Machine-learning estimates, not calculations

o-HfO2 (space group Pca21, No. 29), pair made of O-site Br and Hf-site Si by surrogate HSE06 → pair binding energy (Br_O (q = 0) + Si_Hf (q = -2) → (Br_O-Si_Hf) (q = -2), > 0 is attractive) 1.37 eV